- ZrFe4Sn8 (space group I4/mmm): ML-r²SCAN reflectance at 450 nm 55.2 %
- Hf12PtAu2N6 (space group P4/n): ML-r²SCAN reflectance at 450 nm 45.7 %
- Al2Ca6Ru (space group P-3m1): ML-r²SCAN reflectance at 450 nm 50.7 %
- Li4SbSc3 (space group R-3m): ML-r²SCAN reflectance at 450 nm 40.0 %
- LaScPd2Si4 (space group Amm2): ML-r²SCAN reflectance at 450 nm 47.8 %
- La3Zn (space group Immm): ML-r²SCAN reflectance at 450 nm 67.0 %
- HfTaB2 (space group Pnma): ML-r²SCAN reflectance at 450 nm 44.9 %
- Ba2AlO4 (space group I4/mmm): ML-r²SCAN reflectance at 450 nm 6.8 %
- Au14In3K2Mn3Sn12 (space group P-1): ML-r²SCAN reflectance at 450 nm 62.8 %
- Zr2Co2NiBiSb2 (space group I4122): ML-r²SCAN reflectance at 450 nm 47.5 %
- Ge3Sb4 (space group P-3m1): ML-r²SCAN+rVV10 reflectance at 450 nm 67.1 %
- AlBa2Sb4 (space group I4/mmm): ML-r²SCAN reflectance at 450 nm 41.7 %